{"compound": "tetragonal AgAlSi2As4", "space_group": "I-4, tetragonal", "method": "ML-r2SCAN meta-GGA", "maximum squared thickness-shear coupling factor [%]": 0.2}
{"compound": "Li6MgCo2P2O11", "space_group": "P1", "method": "ML-r2SCAN+U", "vibrational free energy F_vib at T = 50 K [meV per atom]": 83.1}
{"compound": "tetragonal La2ScAu2 intermetallic", "space_group": "P4/mbm, tetragonal", "method": "ML-r2SCAN meta-GGA", "plasmonic quality factor −ε_1/ε_2 at 633 nm": 0.70}
{"compound": "Ir5Hg2Te2", "space_group": "Cmce", "method": "ML-r2SCAN+rVV10", "largest local moment [μ_B]": 0.236}
{"compound": "tetragonal sodium palladium bromide Na2PdBr4", "space_group": "P4/mmm, tetragonal", "method": "ML-r2SCAN+rVV10", "B/G ratio": 1.94}
{"compound": "Ca4GeP4", "space_group": "P-43n", "method": "ML-r2SCAN+rVV10", "Poisson's ratio": 0.247}
{"compound": "G-phase Hf6Ni16Si7", "method": "ML-r2SCAN meta-GGA", "bulk modulus under hydrostatic loading [GPa]": 211}
{"compound": "triclinic ZnInGaSeO3", "space_group": "P1, triclinic", "method": "ML-r2SCAN meta-GGA", "hole DOS effective mass [m0]": 2.76}